Estimates for ideal, clean interfaces

Compound; Method; Remark; Work of separation W_sep [J/m²]
P4/nmm InBi(001) on Fd-3m Si(111); estimated r²SCAN+rVV10; this method failed a lab check: work of separation; 1.23
PtGe (101) [Pnma] on GeSb2Te4 (0001) [R-3m]; estimated r²SCAN+rVV10; this method failed a lab check: work of separation; 0.92
TiSi2 (111) [Fddd] on LuPd (100) [Pm-3m]; estimated r²SCAN+rVV10; -; 2.99
GaSb (110) [F-43m] on ThSe2 (100) [Pnma]; estimated r²SCAN+rVV10; -; 0.36
Y2BiO2 (001) [I4/mmm] on AgAlTe2 (101) [I-42d]; estimated r²SCAN+rVV10; this method failed a lab check: work of separation; 1.96
GdSb (100) [Fm-3m] on ScB2 (10-11) [P6/mmm]; estimated r²SCAN+rVV10; -; 1.58
I4/mmm TaNi2(110) on Fm-3m BaF2(111); estimated r²SCAN+rVV10; this method failed a lab check: work of separation; 1.61
MoO2 (010) [P2_1/c] on MgAl2O4 (111) [Fd-3m]; estimated r²SCAN+rVV10; this method failed a lab check: work of separation; 1.62
TaB2 (0001) [P6/mmm] on LiTaO3 (11-20) [R3c]; estimated r²SCAN+rVV10; this method failed a lab check: work of separation; 2.46
YSi2 (10-11) [P6/mmm] on SrSb2O6 (10-12) [P-31m]; estimated r²SCAN+rVV10; this method failed a lab check: work of separation; 1.52
TmAu (110) [Pm-3m] on CaAg (001) [Cmcm]; estimated r²SCAN+rVV10; -; 1.71
NiAl (110)/A-type sesquioxide-structured La2O3 (0001) interface; estimated r²SCAN+rVV10; this method failed a lab check: a work of adhesion's change between two substrates; 1.07
Hf3Te2 (001) [I4/mmm] on Sr3GeO (010) [Pnma]; estimated r²SCAN+rVV10; this method failed a lab check: work of separation; 0.71
YSi2 (10-11) [P6/mmm] on Ca (100) [Fm-3m]; estimated r²SCAN+rVV10; -; 1.72
MgAu (111) [Pm-3m] on YSi2 (10-11) [P6/mmm]; estimated r²SCAN+rVV10; -; 1.71
InP (100) [F-43m] on GaAs (110) [F-43m]; estimated r²SCAN+rVV10; -; 1.4
P4/mmm MnPt(001) on C2/m CuAl(10-1); estimated r²SCAN+rVV10; -; 3.37
Ag (001)/orthorhombic perovskite-structured CaTiO3 (100) interface; estimated r²SCAN+rVV10; this method failed a lab check: a work of adhesion's change between two substrates; 0.72
Ca (111) [Fm-3m] on Ti5Se4 (100) [I4/m]; estimated r²SCAN+rVV10; -; 1.06
W5Si3 (101) [I4/mcm] on Pt3Si (11-1) [C2/m]; estimated r²SCAN+rVV10; -; 3.95
TaN (10-11) [P-62m] on GeAsSe (001) [Pnna]; estimated r²SCAN+rVV10; this method failed a lab check: work of separation; 1.11
I-4 Zr3Te(101) on Fm-3m LiF(100); estimated r²SCAN+rVV10; this method failed a lab check: work of separation; 0.43
In (101) [I4/mmm] on RhSi (111) [P2_13]; estimated r²SCAN+rVV10; -; 2.53
V (110)/B-terminated aluminium diboride-structured NbB2 (0001) interface; estimated r²SCAN+rVV10; this method has passed no lab check, and failed one on pairs that react; 6.03